According to ML-HSEsol, CdAl2Te4 [I-4] has a static dielectric constant of 9.4.

According to ML-r2SCAN+U+rVV10 and HSE06, Bi$_{2}$CoO$_{7}$S [Pbcm] has a static dielectric constant of 18.8.

At the ML-PBEsol+U level, LuDyO$_{3}$ [Pc] shows a static dielectric constant of 19.0.

At the ML-DFT-r2SCAN level, rubidium bismuth double molybdate (RbBiMo$_{2}$O$_{8}$) [C2/c] shows a static dielectric constant of 24.7.

According to ML-r2SCAN and r2SCAN+rVV10, Ga$_{3}$Rb$_{2}$KCs$_{2}$As$_{10}$ [P2/m] has a static dielectric constant of 11.0.

According to ML-r2SCAN+U, with HSE06's ε∞, GaMoO₅Zn₂ [R3m] has a static dielectric constant of 9.9.

At the ML-r2SCAN+U and HSE06 level, LaCrO₄ [I4₁/amd, tetragonal] shows a static dielectric constant of 13.0.

According to ML-r2SCAN+U and HSE06, MoLa$_{3}$O$_{6}$ [R$\bar{3}$] has a static dielectric constant of 14.8.